Q: What does ML-r2SCAN+U and HSE06 give for La2ReSbSe2O12 (P-31c)?
A: The maximum polar-mode LO frequency ω_LO is 807 1/cm.

Task: estimate the ML-DFT (r2SCAN) result for xenotime thulium orthophosphate.
Answer: maximum polar-mode LO frequency ω_LO 1187 1/cm

Q: What does ML-r2SCAN and r2SCAN+rVV10 give for BaAg2HfSe3S (No. 1)?
A: The maximum polar-mode LO frequency ω_LO is 365 1/cm.

Task: estimate the ML-DFT (r2SCAN) result for NaCaN (sodium calcium nitride) (No. 62).
Answer: maximum polar-mode LO frequency ω_LO 508 1/cm